Estimated by a model fitted to DFT

HfO2 (space group P21/c), Fe(i) [+1], monoclinic by ML-predicted HSE06 -> migration barrier 2.87 eV